Approximate values: calculated results with some random noise added.

For the electron barrier for P63/mmc MnBi(10-10) on I-42m Cu2CdGeTe4(110) (remark: this method failed a lab check: a barrier's change between two metals on one substrate), the approximate r2SCAN+rVV10 with HSE06 band edges value is 0.19 eV.
The approximate DFT-r2SCAN prediction for the energy relative to the main interface site (in place of Ga, in the second atomic layer of GaSb) of Mg in place of Ga at the interface of InAs on GaSb(001) (1.33×10¹⁴ per cm²) is about -0.04 eV.
We consider B on Si's site next to Hf on Si's site in α-quartz SiO2 (P3221), for which the approximate DFT-HSE06 binding energy (positive if they attract) (between neutral defects) is 0.21 eV.
For reference, the approximate DFT-HSE06 transition level above valence band (0/-1) for a Zn–Al defect pair (Zn_{Si}–Al_{Si}) in Si (silicon) is 0.4 eV.
System: the Si/Si0.75Ge0.25(001) heterostructure with Mg replacing an interfacial Ge or Si atom (1.66 × 10¹⁴ atoms per square centimeter) (remark: the alloy is an ordered stand-in); functional: approximate DFT-HSE06; segregation energy (from the interior of Si0.75Ge0.25): -0.07 eV.
The value we adopt for the approximate DFT-r2SCAN upper bound on the migration barrier (in all three dimensions) of B migration by the interstitial mechanism in Ga2O3 (C2/m, β-phase, charge +3) is about 2.18 eV.
At the approximate DFT-r2SCAN level, the top of the highest hop in which the guest moves for C migration by the vacancy mechanism in ZrSiO4 (I41/amd, zircon-type, on O's site, paired with a vacancy of O, charge -2) is about 3.9 eV.
The predicted binding energy (positive if they attract) (between neutral defects) for a Zn–Sn defect pair (Zn_{Si}–Sn_{Si}) in Si (silicon), using approximate DFT-HSE06, is about 0.5 eV.
Q: What is the approximate DFT-r2SCAN transition level above valence band (0/-2) for a La–La defect pair (La_{Hf}–La_{Hf}) in monoclinic hafnium oxide (#14) (remark: the host may rearrange around La_Hf–La_Hf(0))? A: about 0.20 eV.
Density functional theory with approximate DFT-r2SCAN puts the migration barrier (in all three dimensions) for vacancy-assisted diffusion of substitutional P on Si sites in 3C-silicon carbide (#216, charge state 0, unpaired electrons: 1) at about 4.4 eV.
For the conduction band offset (In0.25Ga0.75N less GaN) for the interface of In0.25Ga0.75N on GaN(0001), the approximate DFT-r2SCAN value is about -0.69 eV.
The free energy of segregation to grain boundaries that approximate DFT-r2SCAN assigns to the Sc impurity in Ir at T = 750 K is about -0.30 eV.
When the C-for-Si substitution at plane 4, site 1 (4-fold coordinated by Si) in wide sample 5 of the a-Ti0.50Si0.50-on-Si contact is treated with approximate r2SCAN (VASP, relaxed, force limit: 0.01), the shift of the electron barrier is 0.0 eV.
At the approximate DFT-r2SCAN level, the upper bound on the migration barrier (in all three dimensions) for W migration by the interstitial mechanism in La2O3 (P-3m1, hexagonal, charge +2) is 3.2 eV.
Density functional theory with approximate r2SCAN (Ansatz, unrelaxed, k points: 4) puts the shift of the electron barrier for B substituting for Si in plane 3 (site 2, 4 Si neighbors) at the a-Ti0.50Si0.50/Si interface, sample 26 at about 0.24 eV.
